Surrogate-model predictions (not first-principles results)

Im-3m Nb(110) on I4/mmm Sr2TiO4(001) by ML-r²SCAN+rVV10 (remark: this method failed a lab check) → ideal work of separation (W_sep) 1.38 J m⁻²
Y12In3TeSe6S4 (No. 174) by ML-DFT-r2SCAN (remark: without LO-TO splitting) → highest-frequency Γ mode without LO–TO splitting 276 cm⁻¹
interface between Mg(0001) and NaTaO3(001) by ML-r²SCAN+rVV10 with HSE06 band edges → Ec − EF at the interface -0.16 eV
SrLaYScO5Cl (No. 54) by ML-r²SCAN+rVV10 → predicted Eg 4.47 eV
ordered Hf0.5Ti0.5O2 (No. 65), substitutional Lu on the Hf site (LuHf) by ML-DD-RSH-CAM (remark: further charges may be stable) → (0/1-) charge transition level above the VBM 1.09 eV
Al0.25Ga0.75As0.6875Sb0.3125/In0.8125Al0.1875As on GaSb(001) by ML-HSE06+SOC (remark: this method failed a lab check) → conduction band offset ΔEc (positive if lower in the first layer) -0.31 eV
Rb2KCoF6 (C2/m) by ML-r²SCAN+U → modulus of rigidity 15.2 GPa
V2CuNi9Pd (No. 123) by ML-DFT-r2SCAN → plasma energy 2.77 eV